Output of a DFT surrogate for known or invented materials

When Mn2NbTa3O12 [Imm2] is calculated with ML-r2SCAN+U shifted to the HSE06 gap, the theoretical maximum power conversion efficiency of a 0.5 μm thick solar cell from direct absorption is 1.9 %.

We ran ML-r2SCAN+rVV10 shifted to the HSE06 gap on Li6TaVO8 [P1] and found that its theoretical maximum power conversion efficiency of a 0.5 μm thick solar cell from direct absorption is 0.1 %.

When Lu₂Mn₃ZnCr₂O₁₂ [I4̄] is calculated with ML-r2SCAN+U shifted to the HSE06 gap, the theoretical maximum power conversion efficiency of a 0.5 μm thick solar cell from direct absorption is 18.0 %.

When LiSn₂ClBr₄ [Cc] is calculated with ML-r2SCAN+rVV10 shifted to the HSE06 gap, the theoretical maximum power conversion efficiency of a 0.5 μm thick solar cell from direct absorption is 2.4 %.

We ran ML-r2SCAN+rVV10 shifted to the HSE06 gap on GaPTeSe₃ [P1] and found that its theoretical maximum power conversion efficiency of a 0.5 μm thick solar cell from direct absorption is 11.1 %.

When MgAl₂I₈ [C2/m] is calculated with ML-r2SCAN+rVV10 shifted to the HSE06 gap, the theoretical maximum power conversion efficiency of a 0.5 μm thick solar cell from direct absorption is 0.1 %.

We ran ML-r2SCAN+U shifted to the HSE06 gap on Ca3TiCdO5 [P21/c] and found that its theoretical maximum power conversion efficiency of a 0.5 μm thick solar cell from direct absorption is 19.2 %.

We ran ML-r2SCAN+rVV10 shifted to the HSE06 gap on K₂La₂USe₆ [C2/m] and found that its theoretical maximum power conversion efficiency of a 0.5 μm thick solar cell from direct absorption is 4.8 %.

When Sr(BH₄)₂ (strontium borohydride) [Fddd] is calculated with ML-r2SCAN shifted to the HSE06 gap, the theoretical maximum power conversion efficiency of a 0.5 μm thick solar cell from direct absorption is 0.0 %.

When Ba₄Sn₃O₁₀ [C2/c] is calculated with ML-r2SCAN shifted to the HSE06 gap, the theoretical maximum power conversion efficiency of a 0.5 μm thick solar cell from direct absorption is 0.0 %.

When LaMo₂SbO₉ [C2/c] is calculated with ML-r2SCAN shifted to the HSE06 gap, the theoretical maximum power conversion efficiency of a 0.5 μm thick solar cell from direct absorption is 0.0 %.

We ran ML-r2SCAN shifted to the HSE06 gap on Cs₃ClF₆ [Immm] and found that its theoretical maximum power conversion efficiency of a 0.5 μm thick solar cell from direct absorption is 0.0 %.

When BaNpTiO₆ [P3̄1c] is calculated with ML-r2SCAN shifted to the HSE06 gap, the theoretical maximum power conversion efficiency of a 0.5 μm thick solar cell from direct absorption is 0.2 %.

When K₂SrCo(NO₂)₆ [Fm3̄] is calculated with ML-r2SCAN+U shifted to the HSE06 gap, the theoretical maximum power conversion efficiency of a 0.5 μm thick solar cell from direct absorption is 0.2 %.

When K3NaCa4Ge2Pb2Se12 [P-1] is calculated with ML-r2SCAN+rVV10 shifted to the HSE06 gap, the theoretical maximum power conversion efficiency of a 0.5 μm thick solar cell from direct absorption is 5.6 %.

We ran ML-r2SCAN shifted to the HSE06 gap on Na₂Sr₂Ti₂O₇ [Ama2] and found that its theoretical maximum power conversion efficiency of a 0.5 μm thick solar cell from direct absorption is 0.0 %.

We ran ML-r2SCAN shifted to the HSE06 gap on KAgRuF₆ [P1] and found that its theoretical maximum power conversion efficiency of a 0.5 μm thick solar cell from direct absorption is 4.7 %.

When Ba7La6Zr2Be4O24 [P-1] is calculated with ML-r2SCAN shifted to the HSE06 gap, the theoretical maximum power conversion efficiency of a 0.5 μm thick solar cell from direct absorption is 0.0 %.

We ran ML-r2SCAN+rVV10 shifted to the HSE06 gap on CsAgCdS2 [Cccm] and found that its theoretical maximum power conversion efficiency of a 0.5 μm thick solar cell from direct absorption is 1.3 %.

When Cs2Te4O9 [I-42d] is calculated with ML-r2SCAN shifted to the HSE06 gap, the theoretical maximum power conversion efficiency of a 0.5 μm thick solar cell from direct absorption is 0.0 %.

When alpha-indium iodate is calculated with ML-r2SCAN shifted to the HSE06 gap, the theoretical maximum power conversion efficiency of a 0.5 μm thick solar cell from direct absorption is 0.0 %.

We ran ML-r2SCAN+U shifted to the HSE06 gap on YZr₆AlF₃₀ [R3̄c] and found that its theoretical maximum power conversion efficiency of a 0.5 μm thick solar cell from direct absorption is 0.0 %.

We ran ML-r2SCAN+U shifted to the HSE06 gap on LaUO4 [R-3m] and found that its theoretical maximum power conversion efficiency of a 0.5 μm thick solar cell from direct absorption is 2.5 %.

When Si2H8B2F6LiNO [Cmcm] is calculated with ML-r2SCAN+rVV10 shifted to the HSE06 gap, the theoretical maximum power conversion efficiency of a 0.5 μm thick solar cell from direct absorption is 0.0 %.

We ran ML-r2SCAN+rVV10 shifted to the HSE06 gap on Sr₂ScO₃Cl [C2/m] and found that its theoretical maximum power conversion efficiency of a 0.5 μm thick solar cell from direct absorption is 0.0 %.

When Li11H14NaCl4NOS [P-1] is calculated with ML-r2SCAN+rVV10 shifted to the HSE06 gap, the theoretical maximum power conversion efficiency of a 0.5 μm thick solar cell from direct absorption is 0.1 %.

We ran ML-r2SCAN shifted to the HSE06 gap + SOC on C13H15ClN2O6 [P21] and found that its theoretical maximum power conversion efficiency of a 0.5 μm thick solar cell from direct absorption is 0.3 %.

When CaH3SeBr3 [Cm] is calculated with ML-r2SCAN+rVV10 shifted to the HSE06 gap, the theoretical maximum power conversion efficiency of a 0.5 μm thick solar cell from direct absorption is 0.0 %.

When Zr5CoBi4Sb2Pd4 [Cc] is calculated with ML-r2SCAN shifted to the HSE06 gap, the theoretical maximum power conversion efficiency of a 0.5 μm thick solar cell from direct absorption is 15.3 %.

When FrCu(O₂)₂ [C2/m] is calculated with ML-r2SCAN shifted to the HSE06 gap, the theoretical maximum power conversion efficiency of a 0.5 μm thick solar cell from direct absorption is 8.1 %.

When Al₂Sn₂Se₅ [C2/m] is calculated with ML-r2SCAN+rVV10 shifted to the HSE06 gap, the theoretical maximum power conversion efficiency of a 0.5 μm thick solar cell from direct absorption is 17.6 %.

When Cs₃CaCl₆ [P2₁/c] is calculated with ML-r2SCAN+U+rVV10 shifted to the HSE06 gap, the theoretical maximum power conversion efficiency of a 0.5 μm thick solar cell from direct absorption is 8.0 %.